Machine-learning estimates for known or invented materials.

Calculations on a vacant S site (VS) in WS2 (P63/mmc) with ML-r2SCAN (remark: further charges may be stable) yield an acceptor ionization energy (0/−) of 1.16 eV.
With ML-r2SCAN+rVV10 with HSE06 band edges, we obtain for tetragonal Ti5Te4(110)/titanium dioxide (112) (I41/amd) (remark: this method failed a lab check) a barrier height ΦBn of 0.19 eV.